Within ML-HSE, orthorhombic Ca4H3Cl3O [Pnnm, No. 58] is found to have an estimated band gap of 5.17 eV.